# Surrogate-model predictions for real and hypothetical materials (not simulated directly)

[ML-HSE06 with spin–orbit coupling] In0.75Al0.25As0.1875P0.8125–ZnS1−xTex (x = 0.4375) heterointerface on GaAs(001) (remark: this method failed a lab check): valence band offset Ev(In0.75Al0.25As0.1875P0.8125) − Ev(ZnS0.5625Te0.4375) = 0.08 eV
[ML-HSE06 with spin–orbit coupling] AlAs–InxAl1−xAs (x = 0.25) heterointerface on InP(001) (remark: this method failed a lab check): valence band offset Ev(AlAs) − Ev(In0.25Al0.75As) = -0.06 eV
[ML-HSE06 with spin–orbit coupling] Si0.8125Ge0.1875/Si on Si0.6875Ge0.3125(001) (remark: this method failed a lab check): valence band offset Ev(Si0.8125Ge0.1875) − Ev(Si) = 0.09 eV
[ML-HSE06 with spin–orbit coupling] GaN–In0.125Al0.5625Ga0.3125N heterointerface on Al0.8125Ga0.1875N(0001) (remark: this method failed a lab check): valence band offset Ev(GaN) − Ev(In0.125Al0.5625Ga0.3125N) = 0.23 eV
[ML-HSE06 with spin–orbit coupling] Hg0.4375Cd0.5625S/In0.6875Al0.25Ga0.0625As0.9375Sb0.0625 on In0.125Al0.875Sb(001) (remark: this method failed a lab check): valence band offset Ev(Hg0.4375Cd0.5625S) − Ev(In0.6875Al0.25Ga0.0625As0.9375Sb0.0625) = -0.74 eV
[ML-HSE06 with spin–orbit coupling] Zn0.875Mg0.125S0.4375Se0.5625–Ge heterointerface on GaAs(001) (remark: this method failed a lab check): valence band offset Ev(Zn0.875Mg0.125S0.4375Se0.5625) − Ev(Ge) = -1.79 eV
[ML-HSE06 with spin–orbit coupling] In0.8125Ga0.1875As/In0.1875Al0.8125Sb on GaSb(001) (remark: this method failed a lab check): valence band offset Ev(In0.8125Ga0.1875As) − Ev(In0.1875Al0.8125Sb) = -0.27 eV
[ML-HSE06 with spin–orbit coupling] InxGa1−xSb (x = 0.1875)–InAs1−xPx (x = 0.4375) heterointerface on In0.375Al0.625Sb(001) (remark: this method failed a lab check): valence band offset Ev(In0.1875Ga0.8125Sb) − Ev(InAs0.5625P0.4375) = 0.52 eV
[ML-HSE06 with spin–orbit coupling] InxAl1−xP (x = 0.875)–AlAs1−xSbx (x = 0.625) heterointerface on InAs0.025P0.975(110) (remark: this method failed a lab check): valence band offset Ev(In0.875Al0.125P) − Ev(AlAs0.375Sb0.625) = -0.66 eV
[ML-HSE06 with spin–orbit coupling] Si1−xGex (x = 0.28125)–Si1−xGex (x = 0.75) heterointerface on Si0.75Ge0.25(001) (remark: this method failed a lab check): valence band offset Ev(Si0.71875Ge0.28125) − Ev(Si0.25Ge0.75) = -0.49 eV
[ML-HSE06 with spin–orbit coupling] InAs0.4375P0.5625/InAs on Hg0.625Mg0.375Se(110) (remark: this method failed a lab check): valence band offset Ev(InAs0.4375P0.5625) − Ev(InAs) = -0.17 eV
[ML-HSE06 with spin–orbit coupling] In0.5Ga0.5As0.9375Sb0.0625/Ge on InP(001) (remark: this method failed a lab check): valence band offset Ev(In0.5Ga0.5As0.9375Sb0.0625) − Ev(Ge) = -0.53 eV
[ML-HSE06 with spin–orbit coupling] GaAs1−xSbx (x = 0.4375)–Al0.4375Ga0.5625P0.5625Sb0.4375 heterointerface on InAs(001) (remark: this method failed a lab check): valence band offset Ev(GaAs0.5625Sb0.4375) − Ev(Al0.4375Ga0.5625P0.5625Sb0.4375) = 0.25 eV
[ML-HSE06 with spin–orbit coupling] GaAs/Zn0.3125Mg0.6875Se on GaAs(001) (remark: this method failed a lab check): valence band offset Ev(GaAs) − Ev(Zn0.3125Mg0.6875Se) = 1.47 eV
[ML-HSE06 with spin–orbit coupling] GaAs1−xSbx (x = 0.4375)–Ge1−xSnx (x = 0.03125) heterointerface on Ge(110) (remark: this method failed a lab check): valence band offset Ev(GaAs0.5625Sb0.4375) − Ev(Ge0.96875Sn0.03125) = -0.07 eV
[ML-HSE06 with spin–orbit coupling] InxGa1−xP (x = 0.3125)–InxGa1−xP (x = 0.4375) heterointerface on AlP0.75Sb0.25(110) (remark: this method failed a lab check): valence band offset Ev(In0.3125Ga0.6875P) − Ev(In0.4375Ga0.5625P) = 0.03 eV